Estimates for ideal, clean interfaces

surrogate r2SCAN+rVV10 gives a dimolybdenum carbide (010) (Pbcn)/ditungsten boride (211) (I4/mcm) junction a work of separation of 5.29 J m⁻².